These calculated values have been blurred a little, so none is exact.

Our approximate HSE06 (VASP, on a learned potential's structure, coarse mesh) estimate of the grain boundary segregation energy per defect for a Σ = 19 (331) grain boundary in Ir with P inserted into cavity 1 is -2.43 eV.
For the conduction band discontinuity (Si0.8Ti0.2O2 minus 4H-SiC) for the interface between a-Si0.8Ti0.2O2 and 4H-SiC (remark: a learned potential made the glass; this method failed a lab check: barrier for electrons), the approximate r2SCAN with hybrid band edges value is about 1.65 eV.
The approximate r2SCAN+rVV10 with HSE06 band edges number for the hole barrier from ZnPS3 into InOBr of the InOBr/ZnPS3 vdW heterojunction (remark: this method failed a lab check: barrier for holes) is about 1.89 eV.
For the E(d = 4.01 Å) − E(nearest pair) for q = 0 (lowest found) of Al on Ge's site next to Bi on Ge's site in diamond-cubic Ge (Fd-3m), approximate r²SCAN yields about 0.06 eV.
We consider P on Si's site next to Zr on Si's site in α-quartz SiO2 (P3221), for which the approximate HSE06 association energy (neutral defects, > 0 is attractive) is 0.80 eV.
[approximate r²SCAN] The E_mig within the (0 0 1) plane for Pd diffusing interstitially in hexagonal WSe2 (tungsten selenide) (P6_3/mmc, #194, bulk 2H, neutral charge state) is 0.81 eV.
Approximate HSE06+SOC puts the electron barrier from ZnS0.25Te0.75 into Hg0.625Cd0.375S0.75Se0.25 for the ZnTe0.75S0.25/Hg0.625Cd0.375S0.75Se0.25 interface on a (001) InP substrate at -1.4 eV.
Next is O_{C} in cubic diamond (C), where approximate HSE06 puts the (2-/-) defect level above the top of the valence band at about 4.4 eV.
Question: For interstitial F at the AlAs/GaAs(001) interface (1.56×10¹⁴/cm²), what is the interface segregation energy with respect to a bulk-like site in AlAs in approximate r²SCAN? Answer: -0.11 eV.
Modelling the MgAl2Se4/MoTeS vdW heterojunction (remark: this method failed a lab check: barrier for holes) with approximate r2SCAN+rVV10 with HSE06 band edges, one finds that the hole barrier from MoTeS into MgAl2Se4 is -0.47 eV.
What does approximate r²SCAN give for the (0/+) defect level above the top of the valence band of the Y_{Ti}–Y_{Ti} center in anatase (TiO2) (remark: the host may rearrange around Y_Ti–Y_Ti(+1))? about 0.5 eV.
As for the W0.75Mo0.25Te2/WSSe vdW heterojunction, the electron barrier from WSSe into Mo0.25W0.75Te2 with approximate r2SCAN+rVV10 with HSE06 band edges comes out at about -0.02 eV.
The approximate r²SCAN prediction for the E(d = 4.3 Å) − E(nearest pair) for q = +1 (lowest found) of the N_{O}–V_{O} center in rutile GeO2 is about 1.01 eV.
For O-vacancy-assisted migration of O-site C in hexagonal BeO (beryllium oxide) (P6_3mc, #186, wurtzite, neutral charge state), the approximate HSE06 highest saddle-point energy for solute jumps is 1.63 eV.
Within the approximate r²SCAN approximation, the change in ΔEv and ΔEc (GaAs − Ge) for C substituting for Ge at the interface between GaAs and the Ge(001) substrate (1.55×10¹⁴/cm²) takes the value about 0.1 eV.
The approximate r²SCAN E(d = 4.34 Å) − E(nearest pair) for q = +3 (lowest found) for the Zr_{In}–V_{O} center in bixbyite In2O3 (Ia-3, #206) is about -0.4 eV.
Turning to the Ge_{Zr}–Mg_{Zr} center in monoclinic ZrO2 (P2_1/c, #14) (remark: the host may rearrange around Ge_Zr–Mg_Zr(0)), the approximate HSE06 association energy (neutral defects, > 0 is attractive) amounts to 0.69 eV.
